Estimates for ideal, clean interfaces

C2 Ni5Ge3(100) on Fm-3m KCl(110) by estimated r2SCAN+rVV10 (remark: this method failed a lab check: work of separation) => W$_{sep}$ 0.6 J m⁻²
CuAu(101) on TaN-ended Ta2N(−12−11) (ε-Fe2N structure) by estimated r2SCAN+rVV10 (remark: this method has passed no lab check, and failed one on pairs that react) => W$_{sep}$ 3.1 J m⁻²